formula; symmetry; method; product of resistivity and mean free path [×10⁻¹⁶ Ω m²]
Ti8Zn10Sn5Pd8; P4/mmm; ML-r2SCAN; 30
Te2ZnGe6; P42/mnm; ML-r2SCAN; 186
PtIrCa₂Ge₄; Amm2, #38; ML-r2SCAN; 16
PdPt₂Cr; P4/mmm, #123; ML-r2SCAN; 7
AlIn₅Cu₄; P4/mmm, #123; ML-r2SCAN; 10
LaPdSbGa2; Imm2; ML-r2SCAN; 30
La5Ga2In5; C2/m; ML-r2SCAN; 33
AuPd₅Sr₂; Pbam, #55; ML-r2SCAN; 20
CuNiCe; P6̄2m, #189; ML-r2SCAN; 18
Ca4ZnIn3Cu6; C2/m; ML-r2SCAN; 17
Ga₃Ir₂Sr₂; C2/m, #12; ML-r2SCAN; 23
Pt₂Pd₂PrCa₃; C2/m, #12; ML-r2SCAN+rVV10; 26
RuSrSb; P4/nmm, #129; ML-r2SCAN+rVV10; 22
In₃Au₂Pd; Cmmm, #65; ML-r2SCAN; 11
Zn₆Mn₇Mg₉La₂; P4̄m2, #115; ML-r2SCAN; 34
ZnDy₂Mg₃; P4/mmm, #123; ML-r2SCAN; 17
CuMnNiSc; Pmmm, #47; ML-r2SCAN; 13
V4Co2Pt3; C2/m; ML-r2SCAN; 19
Zn₃Ir; P6₃/mmc, #194; ML-r2SCAN; 11
In2Ru5Ge; Pbam; ML-r2SCAN; 15
V₁₄Mn₂Te₃S; C2/m, #12; ML-r2SCAN; 30
SnAuSr₄; C2/c, #15; ML-r2SCAN; 42
Cu₃NiHf₂; Pm, #6; ML-r2SCAN; 17
Ca6Bi2TeS3; C2/m; ML-r2SCAN+rVV10; 42
CoY; Pnma, #62; ML-r2SCAN; 44
MnFe4IrSc2; P-4m2; ML-r2SCAN; 15
Ca2PdAg; P21/m; ML-r2SCAN; 19
Pd8Ga2Te; C2/m; ML-r2SCAN; 15
Ru₄Fe₉Cr₃Ta₅C₃; P2₁/c, #14; ML-r2SCAN; 29
Ti₂Te₆Au; C2/m, #12; ML-r2SCAN; 39
Ga₂ScZr₆Nd₂; P2/c, #13; ML-r2SCAN; 24
Mg₂Ca₁₀Hg; P31m, #157; ML-r2SCAN; 25